Estimated by a model fitted to DFT

Q: What does ML-estimated r2SCAN+rVV10 give for Ni3Se2(01-12) covered by CuAl(001)?
A: The W_sep is 1.8 J/m2.

Task: estimate the ML-estimated r2SCAN+rVV10 result for CaAgP(10-10) covered by Nb3Au(111) (remark: this method failed a lab check: work of separation).
Answer: W_sep 3 J/m2

Q: What does ML-estimated r2SCAN+rVV10 give for HfIr3(110) covered by Pd(111)?
A: The W_sep is 4.4 J/m2.

Q: What does ML-estimated r2SCAN+rVV10 give for KErS2(10-14) covered by Si3Ge(210) [diamond structure (310)]?
A: The W_sep is 0.8 J/m2.